Approximate values from a learned model for possibly hypothetical materials:

[ML-r²SCAN] AuNi3Al2 [I41]: square root of the mean-square Fermi velocity = 5.26 ×10⁵ m/s
[ML-r²SCAN] Nb6ZnRh [I4/mmm, tetragonal]: square root of the mean-square Fermi velocity = 3.92 ×10⁵ m/s
[ML-r²SCAN] La2FeSiN [P4/mmm, tetragonal]: square root of the mean-square Fermi velocity = 3.49 ×10⁵ m/s
[ML-r²SCAN] N3RhCu [P21/m, monoclinic]: square root of the mean-square Fermi velocity = 3.12 ×10⁵ m/s
[ML-r²SCAN] Mg5Au4Al [P4/mmm]: square root of the mean-square Fermi velocity = 12.3 ×10⁵ m/s
[ML-r²SCAN] Nb2V2GaW2 [C2/m, monoclinic]: square root of the mean-square Fermi velocity = 2.98 ×10⁵ m/s
[ML-r²SCAN] Sc3IrAg [Cmcm, orthorhombic]: square root of the mean-square Fermi velocity = 3.42 ×10⁵ m/s
[ML-r²SCAN] HfZr9Ga2 [P4/mmm]: square root of the mean-square Fermi velocity = 2.60 ×10⁵ m/s
[ML-r²SCAN+rVV10] Sr4Ca4NiPd2Rh [C2/c]: square root of the mean-square Fermi velocity = 3.82 ×10⁵ m/s
[ML-r²SCAN] YZrCu2 [P4/mmm]: square root of the mean-square Fermi velocity = 3.85 ×10⁵ m/s
[ML-r²SCAN] TiTaMnAl [F-43m, cubic]: square root of the mean-square Fermi velocity = 3.73 ×10⁵ m/s
[ML-r²SCAN] Zn7Ni6Mo3Au3 [Pm-3m]: square root of the mean-square Fermi velocity = 3.25 ×10⁵ m/s
[ML-r²SCAN] Mo4PdAu3C2 [Pmmm, orthorhombic]: square root of the mean-square Fermi velocity = 4.29 ×10⁵ m/s
[ML-r²SCAN] Nb12InCo2BPt2 [Immm, orthorhombic]: square root of the mean-square Fermi velocity = 1.84 ×10⁵ m/s
[ML-r²SCAN] Pd4AlSi [Pnma]: square root of the mean-square Fermi velocity = 6.13 ×10⁵ m/s
[ML-r²SCAN+rVV10] Ba6V2ON [P21/c, monoclinic]: square root of the mean-square Fermi velocity = 1.68 ×10⁵ m/s